| compound | space group | method | remark | result |
|---|---|---|---|---|
| amorphous Co0.42Fe0.31Hf0.27 alloy | - | ML-r²SCAN | a learned potential made the glass; the modulus is about 15% above a fully relaxed glass's | modulus of elasticity 135 GPa |
| Ca1 Lu3 V2 | P4/mmm | ML-r²SCAN | - | modulus of rigidity (G) 29.5 GPa |
| Ag9Pt8W4 | P-3m1 | ML-r²SCAN | - | bulk modulus 178 GPa |
| Mn1 P1 Pd1 | P-62m | ML-GGA-PBEsol | - | intrinsic resistivity at 300 K 81 micro-ohm cm |
| C13H14Bi2Ti | Fmmm | ML-HSE | - | predicted band gap 1.81 eV |
| K0.5Ag0.5NbO3/PbTi0.25Ge0.75O3, (001) orientation, at the in-plane lattice constant of Sr0.5Pb0.5Hf0.75Sn0.25O3 | - | an ML model of a dielectric-dependent hybrid+SOC | this method failed a lab check | valence-band offset (K0.5Ag0.5NbO3 minus PbTi0.25Ge0.75O3) -0.42 eV |
| CaTl2I8 | C2/m | ML-HSE | - | predicted band gap 1.86 eV |
| Ca1 O5 Sn2 | P-1 | ML-r²SCAN | - | direction-averaged phonon thermal conductivity of the isotopically pure crystal at room temperature from the Boltzmann transport equation with r2SCAN 3.21 W/m·K |